Estimated by a model fitted to DFT

Task: estimate the ML-r²SCAN result for vacancy-mediated lutetium diffusion on the aluminum sublattice in aluminum nitride (AlN) (space group P63mc) (wurtzite, -3 charge state).
Answer: migration barrier 2.84 eV

Task: estimate the ML-estimated r²SCAN result for platinum interstitial migration in zinc telluride (ZnTe) (space group F-43m) (zinc-blende, +2 charge state).
Answer: migration barrier 0.74 eV

Q: What does estimated HSE06 give for the Y_Zr–O_i center in HZO (HfZrO4) (space group Pc) (compositionally ordered alloy)?
A: The binding energy of the complex (energy cost of separating the pair) for neutral defects is 0.73 eV.

Task: estimate the ML-predicted HSE06 result for Mo on Ge's site next to a vacancy of Ge in rutile GeO2 (space group P42/mnm).
Answer: binding energy of the complex (energy cost of separating the pair) for neutral defects 4.67 eV